Estimates for ideal, clean interfaces

| Compound | Theory | Remark | W$_{sep}$ [J/m²] |
|---|---|---|---|
| P63mc MoN(11-20) on R-3m Ba3P2O8(0001) | surrogate r2SCAN+rVV10 | this method failed a lab check: work of separation | 1.3 |
| NbB$_{2}$(10$\bar{1}$1)/cubic ZnS(110) interface | surrogate r2SCAN+rVV10 | this method failed a lab check: work of separation | 0.9 |
| P4/nmm BaHI(001) on P-3m1 ZrSe2(0001) | surrogate r2SCAN+rVV10 | - | 0.2 |
| Cmcm ZrGe2(010) on P63/mmc PtSn(10-11) | surrogate r2SCAN+rVV10 | - | 2.6 |